Surrogate-model predictions

| Compound | Space group | System | Functional | Equilibrium binding energy at mid-gap [eV] |
|---|---|---|---|---|
| diamond cubic Si | Fd-3m | interstitial Mn next to interstitial Ni | ML-estimated HSE06 | 0.32 |